Surrogate-model predictions

{"compound": "monoclinic Ga₂O₃ (100) with an orthorhombic Al₄CO₄ (010) overlayer", "method": "estimated r2SCAN+rVV10", "work of separation [J/m²]": 0.9}
{"compound": "rhombohedral InF₃ (0001) with a CrSi2-type TaGe₂ (0001) overlayer", "method": "estimated r2SCAN+rVV10", "remark": "this method failed a lab check: work of separation", "work of separation [J/m²]": 1.2}
{"compound": "B1 LaBi (100) with a fcc Cu (100) overlayer", "method": "estimated r2SCAN+rVV10", "work of separation [J/m²]": 1.7}
{"compound": "orthorhombic Sr₂Ta₂O₇ (010) with a cubic Rb₂PtCl₆ (110) overlayer", "method": "estimated r2SCAN+rVV10", "work of separation [J/m²]": 0.2}
{"compound": "cubic ZnS (110) with a hexagonal MnBi (101̄0) overlayer", "method": "estimated r2SCAN+rVV10", "remark": "this method failed a lab check: work of separation", "work of separation [J/m²]": 0.3}
{"compound": "orthorhombic GeAsSe (001) with a B1 LiF (100) overlayer", "method": "estimated r2SCAN+rVV10", "work of separation [J/m²]": 0.2}
{"compound": "lithium niobate-structured LiNbO₃ (112̄0) covered by Al (001)", "method": "estimated r2SCAN+rVV10", "remark": "this method failed a lab check: a work of adhesion's change between two substrates", "work of separation [J/m²]": 1.2}
{"compound": "triclinic HfZrO₄ (001) [baddeleyite (001)] with a body-centered cubic Ag₃PO₄ (110) overlayer", "method": "estimated r2SCAN+rVV10", "work of separation [J/m²]": 1.2}
{"compound": "C (0001) (graphite type) covered by Rh (111)", "method": "estimated r2SCAN+rVV10", "remark": "this method failed its lab check", "work of separation [J/m²]": 0.8}
{"compound": "tetragonal BaTe₃ (001) with a cubic CoCr₂O₄ (100) overlayer", "method": "estimated r2SCAN+rVV10", "work of separation [J/m²]": 1.3}
{"compound": "cubic BaF₂ (110) with a cubic FeNi₃ (111) overlayer", "method": "estimated r2SCAN+rVV10", "remark": "this method failed a lab check: work of separation", "work of separation [J/m²]": 0.6}
{"compound": "wolframite-structured MgWO₄ (1̄11) covered by Na (110)", "method": "estimated r2SCAN+rVV10", "remark": "this method failed a lab check: a work of adhesion's change between two substrates", "work of separation [J/m²]": 0.8}
{"compound": "cubic Ir₃Ge₇ (100) with a rock-salt ThGe (100) overlayer", "method": "estimated r2SCAN+rVV10", "work of separation [J/m²]": 2}
{"compound": "P63/mmc InSe(0001) on Fm-3m RaF2(111)", "method": "estimated r2SCAN+rVV10", "work of separation [J/m²]": 0.8}
{"compound": "P3121 IrGe4(0001) on Fd-3m LaRu2(111)", "method": "estimated r2SCAN+rVV10", "work of separation [J/m²]": 2.9}
{"compound": "Fm-3m DyH2(111) on 6H SiC(0001)A", "method": "estimated r2SCAN+rVV10", "remark": "this method failed a lab check: work of separation", "work of separation [J/m²]": 3.1}
{"compound": "cubic Nb₃Sn (110) with a tetragonal MnIr (110) overlayer", "method": "estimated r2SCAN+rVV10", "work of separation [J/m²]": 4.7}
{"compound": "Pm-3m MgAu(111) on R-3m RbDyS2(10-14)", "method": "estimated r2SCAN+rVV10", "remark": "this method failed a lab check: work of separation", "work of separation [J/m²]": 1}
{"compound": "cubic Ge (111) with a cotunnite-type BaH₂ (001) overlayer", "method": "estimated r2SCAN+rVV10", "work of separation [J/m²]": 1.3}
{"compound": "rhombohedral perovskite LaCuO₃ (011̄2) with a bct In (001) overlayer", "method": "estimated r2SCAN+rVV10", "work of separation [J/m²]": 3.4}
{"compound": "P63/mmc AlTi4N3(0001) on Pnma YCuS2(100)", "method": "estimated r2SCAN+rVV10", "remark": "this method failed a lab check: work of separation", "work of separation [J/m²]": 2.1}
{"compound": "tetragonal MnGa (001) with a C49 ZrSi₂ (021) overlayer", "method": "estimated r2SCAN+rVV10", "work of separation [J/m²]": 3.2}
{"compound": "face-centered cubic Al (111) with a CrB-type NiB (110) overlayer", "method": "estimated r2SCAN+rVV10", "work of separation [J/m²]": 3.1}
{"compound": "hexagonal TaB₂ (101̄1) with a cubic LaMg (100) overlayer", "method": "estimated r2SCAN+rVV10", "work of separation [J/m²]": 2.5}